Approximate values from a learned model for possibly hypothetical materials (not simulated directly)

When Zr₃Sr₂ intermetallic [I4/mmm, #139] is calculated with ML-DFT-r2SCAN (remark: probably metallic, and in good metals electrons carry most of the heat), the κ_min is 0.42 W m⁻¹ K⁻¹.
We ran ML-DFT-HSE06 on RbScS2 [R-3m] and found that its birefringence Δn is 0.25.
We ran ML-r2SCAN+U on SrFe(SO4)2 [P-1] and found that its stiffness coefficient c33 is 93 GPa.
When LiIn4AlSe3S5 [R3m] is calculated with ML-r2SCAN+rVV10 and r2SCAN, the polaron-renormalised hole mass is 2.4 mₑ.